Surrogate-model predictions

[surrogate HSE06] 3C-SiC, interstitially diffusing S in the -2 charge state: migration energy = 1.93 eV